{"formula": "SiRu3", "sg": "P-6m2", "case": "(0001) surface", "xc": "ML-r²SCAN", "r²SCAN adsorption energy of H [eV]": -0.67}
{"formula": "SnTe2O6", "sg": "Pbcn", "case": "(311) surface", "xc": "ML-r²SCAN", "ionization potential (IP) [eV]": 6.59}